Surrogate-model predictions

Sr(001) in contact with C(001) (diamond structure) | ML-estimated r2SCAN+rVV10 (remark: this method failed its lab check) | work of separation: 1.8 J/m²